# ML estimates for known or invented materials (not calculations)

At the ML-r²SCAN level, Ba4Mn3Cu21As12 [P4/mmm] shows a plasma energy of 2.46 eV.